Estimates, from a fitted model

# ML-estimated lattice thermal conductivity κ_L [W/mK]; ML-estimated characteristic Debye temperature [K]; ML-estimated thermal conductivity [W m⁻¹ K⁻¹]; ML-estimated polycrystalline Young's modulus [GPa]; ML-estimated bulk modulus K [gigapascals]
PbBi4Br7, 0.459 113 0.460 20 19.4
Os0.33Ta0.96Sb0.04O2, 5.8 363 3.14 240 235
Ho5Pd2N, 2.42 206 3.83 90 88
GeYb2Te4, 0.93 173 0.77 53 42.6
SnCoO, 6.2 357 10.0 150 117
FeCsTe2, 1.02 140 1.60 23 17.3
OsGeSb6, 1.70 251 1.89 110 80
Te14Sn3Bi6Se4, 0.60 154 0.60 41 36.4
RbRhAs, 2.67 173 12.4 39 28.9
Cu0.01Bi1.95Sb0.05Te3 (R-3m, no. 166), 0.89 159 1.28 48 34.6
Nd2FeTe, 2.80 196 1.71 65 52
CaAsS3, 1.35 277 1.35 49 36.5
Nb0.6375Re0.2125NiSb, 3.19 291 5.9 160 144
Ag0.73InZn0.27Se2, 0.85 182 0.96 44 46.8
InSnTe2S, 0.87 166 0.52 36 31.5
Al5KS8, 2.75 313 2.13 46 30.5